{"compound": "Ba7Sb3O2", "space_group": "I4/mmm, #139", "method": "ML-r²SCAN+rVV10", "ratio of bulk modulus to shear modulus": 1.97}